Values estimated by a neural network for materials that may not exist.

We ran ML-r2SCAN+rVV10 on amorphous Zr$_{0.68}$Ba$_{0.32}$O$_{1.68}$ (remark: a learned potential made the glass) and found that its formation energy is -3.55 eV atom⁻¹.
When the (10-11) surface of K2SrO2 (R-3m) is calculated with ML-r2SCAN+rVV10, the ionization potential is 2.02 eV.
We ran ML-r2SCAN+rVV10 with HSE06 band edges on the Zr (10$\bar{1}$0)/Bi$_{2}$Se$_{3}$ monolayer junction (remark: this method failed a lab check) and found that its n-type Schottky barrier height is -0.45 eV.
We ran ML-r2SCAN+rVV10 on SrTh2La2O8 (R-3m) and found that its static dielectric constant κ is 22.2.
We ran an ML model of a learned potential on amorphous As$_{0.32}$Te$_{0.25}$Se$_{0.21}$Si$_{0.16}$Ge$_{0.06}$ and found that its dens. is 4.27 g/cc.
When the NbN (100)/GaTe monolayer junction is calculated with ML-r2SCAN+rVV10 with HSE06 band edges (remark: this method failed a lab check), the n-type Schottky barrier height is 0.28 eV.
When Co$_{4}$Mn$_{3}$Cr (Fmmm) is calculated with ML-r2SCAN, the shear elastic modulus is 102 GPa.
We ran ML-r2SCAN+rVV10 on the (010) surface of Cs2HgS2 (P21/c) and found that its ionization potential is 3.84 eV.